# Output of a DFT surrogate for known or invented materials (not first-principles results)

Cu₃Cd (space group P4mm), (001) surface by ML-DFT (r2SCAN) -> CH₃ adsorption energy (r2SCAN) 1.00 eV
interface of GaAs₀.₀₆₂₅P₀.₈₁₂₅Sb₀.₁₂₅ with GaP₀.₇₅As₀.₂₅, pseudomorphic on GaAs(001) by ML-HSE06 + spin-orbit coupling (remark: this method failed a lab check) -> band offset VBM(GaAs₀.₀₆₂₅P₀.₈₁₂₅Sb₀.₁₂₅) − VBM(GaAs₀.₂₅P₀.₇₅) 0.14 eV
GaW2Rh (space group F-43m) by ML-DFT (r2SCAN) -> G-modulus 96 GPa
a-Al₀.₇₃Sr₀.₂₁Si₀.₀₆ON₀.₂₈ by ML-r²SCAN+rVV10 (remark: a learned potential made the glass) -> energy of formation ΔE_f -2.78 eV per atom
CuAu (101)/calcite-structured MgCO₃ (101̄4) by ML-r²SCAN+rVV10 with HSE06 band edges -> E_c − E_F at the interface 3.09 eV
largely disordered VHf gate electrode on Al₂O₃ by ML-DFT (r2SCAN) (remark: a learned potential made the glass) -> unrelaxed work of adhesion 4.20 J/m^2
Au (001)/GeO₂ (101) (rutile type) by ML-r²SCAN+rVV10 with HSE06 band edges -> E_c − E_F at the interface 0.64 eV
Zn3(PO4)2 (space group P21/c), (011) surface by ML-DFT (r2SCAN) -> ionization potential 7.60 eV
TmZrO₄Cl (space group C2/m), (001) surface by ML-DFT (r2SCAN) (remark: 4f levels left out) -> ionization potential 8.04 eV
Au (111)/rock salt-structured KCl (001) by ML-r²SCAN+rVV10 with HSE06 band edges -> E_c − E_F at the interface 3.75 eV
MgHgZn₂Te₄ (space group I4̄2m) by ML-TASK -> predicted band gap E_g 2.15 eV
Ba2SiPo2S2 (space group P21/m) by ML-r²SCAN+rVV10 -> hole effective mass 0.46 m_0
CuPdGaO4 (space group Imma) by ML-DFT (r2SCAN) -> electron band mass 0.67 m_0
TlGaO2 (space group P63mc) by ML-r²SCAN+rVV10 -> incompressibility 72 GPa
hexagonal MoSe₂ (0001) contacted by hexagonal NbN (101̄0) by ML-r²SCAN+rVV10 with HSE06 band edges (remark: this method failed a lab check) -> E_c − E_F at the interface 1.29 eV
CsK₈Br (space group R3̄m), (011̄2) surface by ML-DFT (r2SCAN) -> E_surf 0.11 J/m^2
Nd₃Tl₃Te₉As₄ (space group R3̄m) by ML-r²SCAN+rVV10 -> heat of formation -0.71 eV per atom
monolayer WSi₂N₄ in contact with NbSe₂ by ML-r²SCAN+rVV10 -> rigid work of separation 0.31 J/m^2
Al0.5Ga0.5As/GaAs0.625Sb0.375 on InAs0.8125P0.1875(001) by ML-HSE06 + spin-orbit coupling (remark: this method failed a lab check) -> band offset VBM(Al₀.₅Ga₀.₅As) − VBM(GaAs₀.₆₂₅Sb₀.₃₇₅) -0.41 eV
NaPt₄Al₂As₂ (space group P4/mmm) by ML-DFT (r2SCAN) -> G-modulus 32.0 GPa
BiSc₂BO₆ (space group C2/c) by ML-DFT (r2SCAN) -> electron band mass 1.55 m_0
rhombohedral CdCN₂ (112̄0) grown on cubic Cu₃TaS₄ (110), fit 2 by ML-r²SCAN+rVV10 with HSE06 band edges -> band offset VBM(CdCN₂) − VBM(Cu₃TaS₄) -0.30 eV
RuCd on amorphous HfO2 by ML-DFT (r2SCAN) (remark: a learned potential made the glass) -> unrelaxed work of adhesion 0.65 J/m^2
Al (111)/orthorhombic perovskite-structured LaScO₃ (001) by ML-r²SCAN+rVV10 with HSE06 band edges -> E_c − E_F at the interface 1.71 eV
amorphous Si60Lu40 oxynitride with 47% N by ML-r²SCAN+rVV10 (remark: a learned potential made the glass) -> energy of formation ΔE_f -2.34 eV per atom
La9Bi2Se8 (space group P2/m) by ML-DFT (r2SCAN) -> G-modulus 32.2 GPa
Tl₂UPu₃O₁₂ (space group R3̄m) by ML-DFT (r2SCAN) -> heat of formation -2.70 eV per atom
Ag3Ir4O14 (space group R-3m) by ML-hybrid DFT (HSE06) -> predicted band gap E_g 0.00 eV
LaMgMn₄V₄Rh₄O₂₄ (space group P2₁) by ML-r²SCAN+U -> static k value 20.0
VIr₃ deposited on 3C-SiC (001) by ML-DFT (r2SCAN) -> specific interface energy γ_i 1.75 J/m^2
RaSnO₃ (space group Pnma), Li atom occupying a Sn lattice site by an ML model of the study of a defect (r²SCAN, against HSE06's band edges) (remark: further charges may be stable) -> E_form (mid-gap Fermi level, growth conditions favoring the defect) 3.09 eV
MgY₃Sc₃SnN₈ (space group P1) by ML-r²SCAN+rVV10 -> incompressibility 178 GPa